These calculated values have been blurred a little, so none is exact

{"formula": "c-In2O3", "case": "interstitial F (F_i)", "xc": "approximate HSE06", "remark": "F_i(+1) can rearrange into a lower defect; F_i can rearrange into a lower defect", "transition level above valence band (+1/0) [eV]": 0.26}
{"formula": "baddeleyite (ZrO2)", "case": "Ta–O defect pair (Ta_Zr–O_i)", "xc": "approximate HSE06", "remark": "Ta_Zr–O_i(+1) is lower with its parts further apart", "transition level above valence band (+2/+1) [eV]": 0.77}
{"formula": "zinc-blende Si0.5Ge0.5", "case": "P–vacancy defect pair (P_Ge–v_Si), ordered alloy", "xc": "approximate HSE06", "transition level above valence band (-1/-2) [eV]": 0.49}
{"formula": "2H-WSe2", "sg": "P63/mmc", "case": "Re on W's site", "xc": "approximate HSE06", "remark": "the donor level of Re_W is probably too deep", "transition level above valence band (0/-1) [eV]": 1.49}
{"formula": "h-BN", "case": "Be–vacancy defect pair (Be_B–v_N)", "xc": "approximate HSE06", "transition level above valence band (-1/-2) [eV]": 5.1}
{"formula": "beta-Ga2O3", "sg": "C2/m", "case": "vacancy–H defect pair (v_O–H_i)", "xc": "approximate HSE06", "remark": "the atom fills the vacancy", "transition level above valence band (+3/+1) [eV]": 2.19}
{"formula": "quartz-type GeO2", "case": "P–Y defect pair (P_Ge–Y_Ge)", "xc": "approximate HSE06", "transition level above valence band (+1/0) [eV]": 1.14}
{"formula": "4H-SiC", "case": "Cl–F defect pair (Cl_C–F_i)", "xc": "approximate HSE06", "transition level above valence band (+2/+1) [eV]": 2.36}
{"formula": "C", "sg": "Fd-3m", "case": "N–H defect pair (N_C–H_i)", "xc": "approximate HSE06", "transition level above valence band (+1/0) [eV]": 0.86}
{"formula": "cubic Y2O3", "sg": "Ia-3", "case": "Hf on Y's site next to a vacancy of O", "xc": "approximate HSE06", "transition level above valence band (0/-1) [eV]": 5.05}
{"formula": "HfO2", "sg": "Pca21", "case": "C–Si defect pair (C_O–Si_Hf)", "xc": "approximate HSE06", "transition level above valence band (+2/+1) [eV]": 3.43}
{"formula": "ZnGaInO4", "sg": "P2/m", "case": "N–vacancy defect pair (N_O–v_In), ordered alloy", "xc": "approximate HSE06", "remark": "N_O–v_In(+2) may not be converged", "transition level above valence band (+2/+1) [eV]": 1.4}
{"formula": "ordered Hf0.5Zr0.5O2", "sg": "Pc", "case": "Y–vacancy defect pair (Y_Hf–v_O), ordered alloy", "xc": "approximate HSE06", "transition level above valence band (0/-1) [eV]": 4.08}
{"formula": "zinc-blende InP", "case": "Mg–vacancy defect pair (Mg_In–v_P)", "xc": "approximate HSE06", "transition level above valence band (+2/0) [eV]": 0.1}
{"formula": "sphalerite-type CdTe", "case": "Cl–In defect pair (Cl_Te–In_Cd)", "xc": "approximate HSE06", "transition level above valence band (+2/0) [eV]": 1.08}
{"formula": "sapphire (Al2O3)", "case": "Ga–N defect pair (Ga_Al–N_O)", "xc": "approximate HSE06", "transition level above valence band (+2/+1) [eV]": 0.82}
{"formula": "2H-WS2", "sg": "P63/mmc", "case": "Cl on S's site next to Re on W's site", "xc": "approximate HSE06", "transition level above valence band (+1/0) [eV]": 0.32}
{"formula": "diamond cubic Si", "sg": "Fd-3m", "case": "Zn–Cr defect pair (Zn_Si–Cr_i)", "xc": "approximate HSE06", "transition level above valence band (+1/0) [eV]": 0.08}
{"formula": "B1 MgO", "case": "Al–Ga defect pair (Al_Mg–Ga_Mg)", "xc": "approximate HSE06", "transition level above valence band (+2/0) [eV]": 5.65}
{"formula": "hexagonal La2O3", "case": "Sr–vacancy defect pair (Sr_La–v_La)", "xc": "approximate HSE06", "remark": "Sr_La–v_La(+1) can rearrange into a lower defect; the host may rearrange around Sr_La–v_La(+1); a lower state of Sr_La–v_La(+1) may be missing; the host may rearrange around Sr_La–v_La(0)", "transition level above valence band (+1/0) [eV]": 0.64}
{"formula": "cubic BAs", "sg": "F-43m", "case": "Si–vacancy defect pair (Si_As–v_As)", "xc": "approximate HSE06", "remark": "Si_As–v_As(-1) can rearrange into a lower defect; Si_As–v_As(-2) can rearrange into a lower defect", "transition level above valence band (-1/-2) [eV]": 1.65}
{"formula": "hafnon (HfSiO4)", "case": "F–N defect pair (F_O–N_O)", "xc": "approximate HSE06", "transition level above valence band (+3/+2) [eV]": 0.5}
{"formula": "anatase TiO2", "sg": "I41/amd", "case": "Al on Ti's site next to Nb on Ti's site", "xc": "approximate HSE06", "remark": "the host may rearrange around Al_Ti–Nb_Ti(+2)", "transition level above valence band (+2/+1) [eV]": 0.62}
{"formula": "wurtzite AlN", "sg": "P63mc", "case": "Zr–vacancy defect pair (Zr_Al–v_Al)", "xc": "approximate HSE06", "transition level above valence band (+1/0) [eV]": 1}